Estimated by a model fitted to DFT

According to ML-DFT-HSE06, a La_Hf-Cd_Hf pair in polar orthorhombic hafnium oxide in Pca2₁ has a binding energy (positive if they attract) (Cd_Hf(0) + La_Hf(-1) → Cd_Hf–La_Hf(-1)) of 0.75 eV.
At the ML-predicted DFT-HSE06 level, Be on Al's site next to Hf on Al's site in α-Al2O3 in R-3c shows a binding energy (positive if they attract) (between neutral defects) of 6.43 eV.
At the surrogate DFT-HSE06 level, a Naᵢ-Mnᵢ pair in gallium nitride shows a binding energy (positive if they attract) (Mn_i(0) + Na_i(+1) → Mn_i–Na_i(+1)) of 0.23 eV.
According to estimated DFT-HSE06, a Te_Si-O_Si pair in silicon has a binding energy (positive if they attract) (Fermi level at mid-gap) of 2.19 eV.
At the surrogate DFT-HSE06 level, a Fᵢ-Na_C pair in 4H-silicon carbide shows a binding energy (positive if they attract) (Na_C(+1) + F_i(-1) → Na_C–F_i(0)) of 2.28 eV.
According to estimated DFT-HSE06, a W_Zr-Sr_Zr pair in monoclinic zirconia in P2₁/c has a binding energy (positive if they attract) (between neutral defects) of 4.99 eV.
According to ML-DFT-HSE06, Ga on O's site next to Si on In's site in bixbyite In2O3 in Ia-3 has a binding energy (positive if they attract) (Fermi level at the conduction band's bottom) of 1.61 eV.
At the ML-DFT-HSE06 level, a Be_Si-Al_Si pair in α-quartz silica in P3₂21 shows a binding energy (positive if they attract) (between neutral defects) of 1.42 eV.